Estimates, from a fitted model

# ML-estimated Debye temperature [K]
Al5O2: 590
ZrFe1.32Co0.68: 400
CaCoIn (space group P-62m): 260
K6GeP: 170
Co21B6Bi2 (space group Fm-3m): 370
Hg2Ce2O7: 270
YbGe9Co2 (space group No. 191): 330
CuNiPtO4: 340
Mo3.08Re1.92Si3: 380
GeO: 380
LuPt6Sn6 (space group P6/mmm): 230
CaFe2Se3: 220
Te28PH16S4F6 (space group No. 114): 150
MnGdLiTe3: 190
CsSb2: 130
Ta6P16Si7: 400